Surrogate-model predictions for materials that may not exist (not first-principles results):

When CaIn$_3$Pt$_2$ in P222$_1$ is calculated with ML-DFT-r2SCAN, the cohesive energy per atom with spin-orbit coupling (SOC) is 3.9 eV atom⁻¹.

We ran ML-DFT-r2SCAN on N$_{20}$Nb$_3$Sc$_6$Ta$_9$ in P$\bar{1}$ and found that its cohesive energy per atom with spin-orbit coupling (SOC) is 7.0 eV atom⁻¹.

We ran ML-DFT-r2SCAN on AgAl$_3$La$_2$ in P6$_3$/mmc and found that its cohesive energy per atom with spin-orbit coupling (SOC) is 4.1 eV atom⁻¹.

We ran ML-DFT-r2SCAN on Er$_3$Ge$_3$Pd$_7$Sb in Pnma and found that its cohesive energy per atom with spin-orbit coupling (SOC) is 4.8 eV atom⁻¹.

When BaCl$_6$Cs$_2$Pb in Fm$\bar{3}$m is calculated with ML-r2SCAN+rVV10, the cohesive energy per atom with spin-orbit coupling (SOC) is 3.5 eV atom⁻¹.

We ran ML-DFT-r2SCAN on Ca$_2$IrPt$_3$Sn$_4$ in P$\bar{4}$m2 and found that its cohesive energy per atom with spin-orbit coupling (SOC) is 4.5 eV atom⁻¹.

We ran ML-DFT-r2SCAN on Ag$_4$Pt$_5$Si in Pmma and found that its cohesive energy per atom with spin-orbit coupling (SOC) is 4.4 eV atom⁻¹.

We ran ML-DFT-r2SCAN on Au$_5$In$_2$Pd$_{13}$Zn$_4$ in Pmmn and found that its cohesive energy per atom with spin-orbit coupling (SOC) is 3.8 eV atom⁻¹.